Estimates, from a fitted model

Columns: ML-estimated Poisson ratio; ML-estimated enthalpy of formation from the elements [eV/atom]; ML-estimated bulk modulus [GPa]
BaIn4: 0.29 -0.40 39
CaNi7: 0.29 -0.12 140
Ti2PtAu: 0.37 -0.67 180
Y2HoNbO7: 0.26 -3.7 140
P63/mmc Cd0.9Ru0.1: 0.33 -0.01 67
Sm2Hf2O7 pyrochlore: 0.27 -3.8 170
Ba0.42Ni4Sb4Sn8: 0.28 -0.27 80
SnSi0.75Ge2.25Te4 (R3m, no. 160): 0.28 -0.22 33
SnCa5: 0.26 -0.35 25
CrGe2: 0.20 -0.04 120
Ti2BSe: 0.21 -1.1 150
Ge3SI4: 0.26 -0.29 18
Cu9Ru4Br6O14: 0.30 -0.8 41
NiHgO2 (R-3m, no. 166): 0.36 -0.9 100
SmZr6Sn6 (Immm, no. 71): 0.25 -0.71 100
Fm-3m YbO12: 0.28 -0.54 18
Ti2AlC0.25N0.75: 0.20 -1.1 170
Ni3OPr2: 0.34 -1.0 110
Ti2SiSn: 0.27 -0.60 120
Ruddlesden–Popper Pr2SrAl2O7: 0.23 -3.6 160
Mn2Si8N6O9: 0.29 -2.2 150
SiC1.017P0.0012B0.0138: 0.16 -0.34 210
Zr3Tc7: 0.41 -0.29 220
Sr0.92Os4P9.4Sn2.6: 0.26 -0.48 150